Output of a DFT surrogate (not calculations):

Within ML-r2SCAN+rVV10, amorphous Pb54Si31Zn8Nb7 oxide (remark: a learned potential made the glass) is found to have a Young's modulus of elasticity of 40.8 GPa.